Neural-network predictions for real and hypothetical materials (not simulated directly).

ML-r2SCAN run on CaBi₄ (No. 139), (001)-oriented surface finished: work function = 4.06 eV
ML-r2SCAN run on AlNiGe₂ (No. 64), (310)-oriented surface finished: work function = 4.48 eV
ML-r2SCAN run on Sc₁₀Ga₂SiNi₃Pt₆ (No. 194), (213̄0)-oriented surface finished: work function = 3.56 eV
ML-r2SCAN run on NiB₂Pd₂Rh (No. 43), (111)-oriented surface finished: work function = 4.70 eV
ML-r2SCAN run on Ti₂FN (No. 194), (101̄2)-oriented surface finished: work function = 3.37 eV
ML-r2SCAN run on WNb₂ (No. 139), (001)-oriented surface finished: work function = 3.65 eV
ML-r2SCAN run on GeZnB2 (I41/amd), (116) surface finished: work function = 4.53 eV
ML-r2SCAN run on CuIn₂Tl₇Mg₃Te₁₀ (No. 166), (0001)-oriented surface finished: work function = 4.05 eV
ML-PBEsol run on Ta₅Si₄ (No. 92), (210)-oriented surface finished: work function = 4.42 eV
ML-r2SCAN run on Ti2CuBe3 (P63/mmc), (10-10) surface finished: work function = 3.84 eV
ML-r2SCAN run on Mg2CuAu4In (R-3m), (21-31) surface finished: work function = 4.31 eV
ML-r2SCAN run on Sc5Sn3P (P63/mcm), (11-22) surface finished: work function = 3.81 eV